Neural-network predictions (not calculations):

crystal, symmetry, case, theory, remark, result
tetragonal MnZn2Ga2P4(001) surface, "I-42m, No. 121", -, ML-r2SCAN meta-GGA, -, energy of adsorption of CO (r²SCAN meta-GGA) -0.45 eV
rhombohedral Na3Pb2ClF6, "R-3c, No. 167", Va_{F} center, ML-HSE06 hybrid DFT, further charges may be stable, (0/-) charge transition level above the VBM 4.40 eV
YSr8Al4, I4/mmm, (100) surface, ML-RPBE, -, Ead of O using RPBE -2.80 eV
monoclinic Ca2InGeN, "P21/m, No. 11", -, ML-r2SCAN meta-GGA, -, modulus of rigidity (G) 34.0 GPa